Estimates, from a fitted model

For each compound: ML-estimated indentation hardness [GPa]; ML-estimated enthalpy of formation from the elements [eV/atom]; ML-estimated bulk modulus B [GPa]
B₉Co₁₅Ho₂ = 14.1 -0.38 220
Co₀.₂₈Nb₂.₇₂Si = 13.9 -0.48 200
Ge₄MoNi₂ = 5.6 -0.23 150
PdAlMnP (F-43m) = 5.3 -0.59 120
H₃Nd₆O₁₂Sm = 6.9 -3.22 120
Hf₀.₅Zr₀.₅Zn₂ = 5.5 -0.37 110
Nb₀.₆Ti₀.₄ = 2.88 -0.03 140
Ca₃Ge₃In₂ = 2.97 -0.54 49
FeSb₁₂Zn₄ = 3.08 -0.10 55
Ti₀.₈₇Zr₀.₁₈₄₃O₀.₀₀₉₇Al₀.₉₃₆ = 5.1 -0.45 110
Cr₂LuSi₂ = 7.0 -0.49 120
CDyNi = 7.3 -0.52 150
ScTaN1.02O0.98 = 15.6 -2.31 250
Cr₅Ga₃ = 4.79 -0.10 140
HfSO5 = 5.6 -2.51 90
AlCu₄S₉Sr = 3.28 -0.74 59